According to ML-r2SCAN+rVV10 with HSE06 band edges, a hexagonal NiSb(101̄0)/hexagonal GaN(101̄0) Schottky contact (remark: this method failed a lab check) has a Schottky barrier height for electrons of 1.25 eV.

According to ML-r2SCAN+rVV10 with HSE06 band edges, an orthorhombic FeAl₃Si₂(110)/InSe(0001) (P6₃/mmc) Schottky contact, fit 2 (remark: this method failed a lab check) has a Schottky barrier height for electrons of 0.09 eV.

At the ML-r2SCAN+rVV10 with HSE06 band edges level, a cubic BaMoO₃(110)/cubic K₂S(111) Schottky contact (remark: this method failed a lab check) shows a Schottky barrier height for electrons of 1.55 eV.

According to ML-r2SCAN+rVV10 with HSE06 band edges, a hexagonal AlTi₄N₃(0001)/tetragonal SnO₂(110) Schottky contact, fit 2 (remark: this method failed a lab check) has a Schottky barrier height for electrons of -0.58 eV.

According to ML-r2SCAN+rVV10 with HSE06 band edges, a cubic Pt(110)/monoclinic V₂O₅(001) Schottky contact (remark: this method failed a lab check) has a Schottky barrier height for electrons of 0.32 eV.

According to ML-r2SCAN+rVV10 with HSE06 band edges, an orthorhombic ZrSi₂(010)/orthorhombic CdUO₄(010) Schottky contact (remark: this method failed a lab check) has a Schottky barrier height for electrons of 0.62 eV.

According to ML-r2SCAN+rVV10 with HSE06 band edges, a cubic TiIr₃(100)/orthorhombic ZnCl₂(110) Schottky contact (remark: this method failed a lab check) has a Schottky barrier height for electrons of 1.92 eV.

According to ML-r2SCAN+rVV10 with HSE06 band edges, a hexagonal WN(0001)/orthorhombic ScAlN₂(110) [wurtzite (10-10)] Schottky contact, fit 4 (remark: this method failed a lab check) has a Schottky barrier height for electrons of 1.67 eV.

According to ML-r2SCAN+rVV10 with HSE06 band edges, a hexagonal TaSi₂(0001)/cubic In₂O₃(110) Schottky contact (remark: this method failed a lab check) has a Schottky barrier height for electrons of -0.35 eV.

At the ML-r2SCAN+rVV10 with HSE06 band edges level, a hexagonal Ti(0001)/cubic SrS(100) Schottky contact (remark: this method failed a lab check) shows a Schottky barrier height for electrons of 0.11 eV.

According to ML-r2SCAN+rVV10 with HSE06 band edges, a rhombohedral PtCoO₂(0001)/cubic C(111) Schottky contact (remark: this method failed a lab check) has a Schottky barrier height for electrons of 4.36 eV.

At the ML-r2SCAN+rVV10 with HSE06 band edges level, a cubic Yb(110)/rhombohedral Bi₂GeTe₄(0001) Schottky contact (remark: this method failed a lab check) shows a Schottky barrier height for electrons of -0.38 eV.

According to ML-r2SCAN+rVV10 with HSE06 band edges, a cubic YP(100)/cubic CdTe(100) Schottky contact (remark: this method failed a lab check) has a Schottky barrier height for electrons of 0.83 eV.

At the ML-r2SCAN+rVV10 with HSE06 band edges level, Fm-3m TiN(100) on C2/m As2Te3(100) (remark: this method failed a lab check) shows a Schottky barrier height for electrons of 0.08 eV.

According to ML-r2SCAN+rVV10 with HSE06 band edges, an orthorhombic TiGe₂(010)/monoclinic InTaO₄(010) Schottky contact (remark: this method failed a lab check) has a Schottky barrier height for electrons of 1.35 eV.

According to ML-r2SCAN+rVV10 with HSE06 band edges, a rhombohedral Sb(0001)/cubic RbI(100) Schottky contact (remark: this method failed a lab check) has a Schottky barrier height for electrons of 2.73 eV.